PbLi2O2(001) slab in P-1, from the bulk band edges / ML-HSE06 / ionization energy: 5.0 eV
Ga3Rb3S8 in P1 / ML-r2SCAN and r2SCAN+rVV10 / total (electronic + ionic) dielectric constant: 8
TiN(100)/monolayer Bi2Te3 contact / ML-r2SCAN+rVV10 with HSE06 band edges (remark: this method failed a lab check) / Schottky barrier Φ_n: -0.9 eV
In0.125Al0.25Ga0.625As/MgSeTe (31.25% Te) heterojunction on a (110) GaAs0.625Sb0.375 substrate / ML-HSE06+SOC (remark: this method failed a lab check) / valence-band edge of In0.125Al0.25Ga0.625As above that of MgSe0.6875Te0.3125: 1.0 eV
MnKP2 in R-3m / ML-HSE06 / estimated E_gap: 0.0 eV
V2C(010)/Ta5Ge3(110) / ML-r2SCAN+rVV10 (remark: this method failed a lab check) / work of separation per unit area: 4.9 J/m2
ScAs3Se6 in P21/m / ML-r2SCAN and r2SCAN+rVV10 / total (electronic + ionic) dielectric constant: 37
TiGa3 on AlGaN2(000-1) / ML-r2SCAN with HSE06 band edges (remark: this method failed a lab check) / Schottky barrier Φ_n: 1.3 eV
Ir3Cu6Y8O17 in P4/mmm / ML-r²SCAN / E_f: -2.4 eV per atom
Cd2SeTe(001) contacted by Hf5Sn3 / ML-r2SCAN with HSE06 band edges (remark: this method failed a lab check) / Schottky barrier Φ_n: -0.1 eV
Ba3IrC3N3 in P63/m, oxygen incorporated on the nitrogen sublattice, growth conditions giving the lowest defect formation energy / ML-r2SCAN with HSE06 band edges (remark: further charges may be stable) / defect formation energy at mid-gap: 1.9 eV
PbHf6O13 in P-1, Fe on Hf's site / ML-r2SCAN with HSE06 band edges (remark: further charges may be stable) / (-/0) level relative to the valence band maximum: 0.8 eV
InZnGeP3 in Cm, aluminum incorporated on the zinc sublattice / ML-r2SCAN+rVV10 with HSE06 band edges (remark: further charges may be stable) / (0/+) level relative to the valence band maximum: 1.2 eV
Zn4MoTi in F-43m / ML-r²SCAN / bulk modulus B: 151 GPa
K2LaN5 in P4/mbm / ML-r2SCAN+rVV10 / estimated E_gap: 0.0 eV
ThCs2Br6 in Fm-3m / ML-r²SCAN / isotropic average of the lattice thermal conductivity tensor at room temperature without isotopic disorder (phonon Boltzmann equation, r2SCAN meta-GGA): 0.3 W/m-K
ZnTe(001) contacted by ErS / ML-r²SCAN / interfacial energy: -0.2 J/m2
Ta(110)/monolayer MoS2 contact / ML-r2SCAN+rVV10 with HSE06 band edges (remark: this method failed a lab check) / Schottky barrier Φ_n: 0.9 eV
SrHg(110)/PtS(110) / ML-r2SCAN+rVV10 (remark: this method failed a lab check) / work of separation per unit area: 2.2 J/m2
InAlAs2(001) contacted by α-FeSi2 / ML-r²SCAN / interfacial energy: 1.9 J/m2
LiSrYH4F2 in I4mm / ML-r²SCAN / effective mass of electrons: 0.8 m_0
C6H12N2O8Se2 in P-1 / ML-r2SCAN+rVV10 / hole mass: 6 m_0
ZnCdTe2 in P-4m2, Cd and Zn on each other's sites, charge: 0 / ML-r2SCAN+rVV10 / total energy change on exchanging the positions of two nearby atoms: 0.0 eV
GaScSr2S5 in Cmc21 / ML-r²SCAN / hole mass: 1.3 m_0
GaV4C4(001) slab in I4/m / ML-r²SCAN / E_surf: 1.5 J/m2
Co(0001)/monolayer PdS2 contact / ML-r2SCAN+rVV10 / unrelaxed work of separation W_sep: 2.2 J/m2
a-SiO2/(Sr,Ho)O_x/a-HfO2 (Sr:Ho = 50:50 in the interlayer) / ML-r²SCAN (remark: a learned potential made the glass; this method failed a lab check; the HfO2 is largely crystalline) / ΔV_th: -0.80 V
Nb4SnSr23O32 in Cm / ML-r²SCAN / estimated E_gap: 0.5 eV
Cu2AgPSe4 in Pmn21, vacancy on the silver sublattice / ML-r2SCAN with HSE06 band edges (remark: further charges may be stable) / (-/0) level relative to the valence band maximum: 0.0 eV
melt-quenched amorphous SbTeSe (atomic ratio Sb:Te:Se = 22:38:40) / ML-r2SCAN+D3 (remark: a learned potential made the glass) / formation energy E_f: 0.0 eV per atom
Ge(001) contacted by PdSn / ML-r²SCAN / interfacial energy: 0.8 J/m2
amorphous Y85Pb13B2 oxide / ML-r2SCAN+rVV10 (remark: a learned potential made the glass) / ΔE_f: -3.5 eV per atom